# Learned estimates of DFT results for possibly hypothetical materials (not simulated directly)

We ran ML-DD-RSH-CAM on P vacancy in BaCuAlP2 [Cmme] (remark: further charges may be stable) and found that its (-/0) acceptor level above the valence band is 1.20 eV.
When an Al substitutional on Ca (Al_Ca) in ordered Sr₀.₅Ca₁.₅Sn [Pmc2₁, no. 26] is calculated with ML-HSE06 (remark: further charges may be stable), the (-/0) acceptor level above the valence band is 0.53 eV.